Estimates, from a fitted model

For each compound: ML-estimated band gap [eV]; ML-estimated formation enthalpy [eV atom⁻¹]; ML-estimated high-frequency dielectric constant
Mg$_{0.94}$Cd$_{0.06}$Sb | 0.95 -0.37 13.7
BaSbNS2 | 2.06 -0.91 5.6
CsPbC$_{0.8}$Sr$_{0.2}$O$_3$F | 4.02 -1.98 3.26
Er$_4$Ge$_6$Hg$_3$Na$_6$S$_{24}$ | 2.74 -1.10 5.2
Ge$_2$SSb$_2$SeTe$_3$ | 0.70 -0.24 25.2
Zn$_{0.3}$Mn$_{2.7}$O$_4$ | 2.26 -2.02 5.2
Zr(MoS4)2 | 1.47 -0.79 7.4
GdLuO$_3$ | 5.77 -3.84 4.19
Al$_2$Ba$_4$I$_5$Se$_4$ | 3.37 -1.82 4.25
RbCuHSO5 | 3.04 -1.54 2.71
Ag$_3$K$_2$O$_{3.5}$S$_{3.5}$Sb$_3$ | 2.24 -0.89 5.7
O$_7$Rb$_2$SrTa$_2$ (I4/mmm) | 3.81 -2.98 3.80
AsCuO$_4$SmW | 1.44 -2.11 7.0
Sr$_{0.98}$Eu$_{0.02}$Al$_4$O$_7$ | 6.13 -3.47 2.64
CoO$_{0.8}$As$_{2.2}$ | 0.51 -0.58 18.0
AgRbSe$_3$Zr (Cmcm) | 1.16 -1.22 7.6